| crystal | space group | method | formation energy E_f calculated with spin–orbit coupling (SOC) [eV per atom] |
|---|---|---|---|
| Ca₃Sn₂As₄ | P2₁/c, monoclinic | ML-r2SCAN+rVV10 | -0.9 |